Values estimated by a neural network for real and hypothetical materials (not simulated directly).

With ML-r2SCAN shifted to the HSE06 gap, we obtain for Sr4ScNbO8 [P21/c] a static electronic birefringence of 0.0193.

With ML-r2SCAN meta-GGA, we obtain for SrBe2Si2HgGe2As8 [I-4] a second-order elastic constant C66 of 41.4 GPa.

With ML-r2SCAN meta-GGA, we obtain for orthorhombic CaCo2AsN [Cmcm] a largest on-site spin moment (sphere-integrated) of 1.21 μB.

With ML-r2SCAN meta-GGA, we obtain for orthorhombic Sc2Sb2In [Fdd2] an incompressibility K of 64 GPa.

With ML-r2SCAN meta-GGA, we obtain for monoclinic Hf2MnSi2 [C2/m] a molecular-field ordering temperature of 817 K.

With ML-r2SCAN meta-GGA, we obtain for Zr14ZnIn [Amm2] an interband imaginary permittivity ε″ at 1.5 eV of 32.1.

Calculations on a (001) slab of monoclinic Ba2SiTe2S2 [P21/m] with ML-r2SCAN+rVV10 yield a mean in-plane tensile surface stress of 0.21 N/m.

With ML-r2SCAN meta-GGA, we obtain for Cu3Mg4Al [I4/mmm] an interband imaginary permittivity ε″ at 3 eV of 5.66.